Estimated by a model fitted to DFT

Within ML-predicted r2SCAN+rVV10, PbWO4(101) with a Li(110) overlayer (remark: this method failed a lab check: a work of adhesion's change between two substrates) is found to have an ideal work of separation (W_sep) of 1.25 J m-2.
an orthorhombic Nb2B3(111)/cubic Al(110) junction was studied in ML-predicted r2SCAN+rVV10, where its separation work equals 2.75 J m-2.
Pnnm CrB4(101) on Fm-3m HgF2(100) was studied in ML-predicted r2SCAN+rVV10 (remark: this method failed a lab check: work of separation), where its separation work equals 3.38 J m-2.
Within ML-predicted r2SCAN+rVV10, a tetragonal CuAlTe2(001)/tetragonal Cu2CdSiTe4(001) junction is found to have a separation work of 0.54 J m-2.
a rhombohedral HgIn(10-14)/cubic CoO(100) junction was studied in ML-predicted r2SCAN+rVV10 (remark: this method failed a lab check: work of separation), where its separation work equals 0.77 J m-2.
a cubic LaPd3(100)/cubic ScS(100) junction was studied in ML-predicted r2SCAN+rVV10, where its separation work equals 2.15 J m-2.
Within ML-predicted r2SCAN+rVV10, a tetragonal W2B(211)/orthorhombic LaAsTe(001) junction (remark: this method failed a lab check: work of separation) is found to have a separation work of 2.19 J m-2.
Fdd2 Y3Ge5(001) on I4/mmm TiAl3(001) was studied in ML-predicted r2SCAN+rVV10, where its separation work equals 2.56 J m-2.
Within ML-predicted r2SCAN+rVV10, a cubic TbHg(100)/tetragonal CuGaS2(101) junction (remark: this method failed a lab check: work of separation) is found to have a separation work of 2.92 J m-2.
Within ML-predicted r2SCAN+rVV10, a cubic PrMg2(100)/cubic Ti3AlC(110) junction is found to have a separation work of 2.84 J m-2.
Fm-3m Pt(111) on Fddd RuGa2(010) was studied in ML-predicted r2SCAN+rVV10 (remark: this method failed a lab check: work of separation), where its separation work equals 3.94 J m-2.
an orthorhombic SrSn(010)/hexagonal MgMoN2(0001) junction was studied in ML-predicted r2SCAN+rVV10 (remark: this method failed a lab check: work of separation), where its separation work equals 1.73 J m-2.
an orthorhombic Ir2Si(001)/cubic ZrN(100) junction was studied in ML-predicted r2SCAN+rVV10, where its separation work equals 3.14 J m-2.
a hexagonal Zn(0001)/monoclinic AlNbO4(20-1) junction was studied in ML-predicted r2SCAN+rVV10 (remark: this method failed a lab check: work of separation), where its separation work equals 0.33 J m-2.
Within ML-predicted r2SCAN+rVV10, a hexagonal YSi2(10-11)/tetragonal Fe2B(001) junction is found to have a separation work of 3.35 J m-2.
Within ML-predicted r2SCAN+rVV10, a hexagonal Nb2GaC(0001)/rhombohedral KLaO2(0001) junction (remark: this method failed a lab check: work of separation) is found to have a separation work of 0.41 J m-2.
Within ML-predicted r2SCAN+rVV10, P63/mmc Ru(0001) on Pm-3m ScPd3(100) is found to have a separation work of 4.22 J m-2.
P6/mmm NbAu2(10-11) on Fm-3m Ir(100) was studied in ML-predicted r2SCAN+rVV10, where its separation work equals 4.87 J m-2.
Pbam Ru5Si3(010) on Fm-3m ZrN(100) was studied in ML-predicted r2SCAN+rVV10, where its separation work equals 2.94 J m-2.
a rhombohedral RbLaSe2(10-14)/tetragonal TeO2(101) junction was studied in ML-predicted r2SCAN+rVV10, where its separation work equals 0.7 J m-2.
Within ML-predicted r2SCAN+rVV10, a cubic MgAu(100)/cubic CoGa(110) junction is found to have a separation work of 2.49 J m-2.
Within ML-predicted r2SCAN+rVV10, MgCO3(10−14) with a Pd(001) overlayer (remark: this method failed a lab check: a work of adhesion's change between two substrates) is found to have an ideal work of separation (W_sep) of 0.67 J m-2.
a trigonal SiO2(10-10)/cubic Li2O(111) junction was studied in ML-predicted r2SCAN+rVV10, where its separation work equals 2.45 J m-2.
Pm-3m CoGa(110) on Pnma IrGe(001) was studied in ML-predicted r2SCAN+rVV10, where its separation work equals 2.51 J m-2.
a cubic ScRh3(100)/tetragonal Hf5Te4(110) junction was studied in ML-predicted r2SCAN+rVV10, where its separation work equals 2.83 J m-2.
Within ML-predicted r2SCAN+rVV10, a tetragonal MoSi2(101)/orthorhombic Te2SO7(010) junction (remark: this method failed a lab check: work of separation) is found to have a separation work of 0.85 J m-2.
Within ML-predicted r2SCAN+rVV10, a hexagonal PtSn(10-10)/tetragonal BiOCl(001) junction (remark: this method failed a lab check: work of separation) is found to have a separation work of 0.31 J m-2.
Pm-3m RuAl(100) on F-43m TiNiSn(110) was studied in ML-predicted r2SCAN+rVV10 (remark: this method failed a lab check: work of separation), where its separation work equals 4.66 J m-2.
Within ML-predicted r2SCAN+rVV10, an orthorhombic LiC(011)/orthorhombic Si2N2O(110) junction is found to have a separation work of 1.93 J m-2.
Within ML-predicted r2SCAN+rVV10, C2/c GdNbO4(010) on P63mc AlN(11-20) is found to have a separation work of 2.92 J m-2.
a tetragonal MoO2(100)/rhombohedral MoB2(10-14) junction was studied in ML-predicted r2SCAN+rVV10, where its separation work equals 2.09 J m-2.
Within ML-predicted r2SCAN+rVV10, Fm-3m Fe3Si(110) on Fd-3m LaRh2(100) is found to have a separation work of 3.34 J m-2.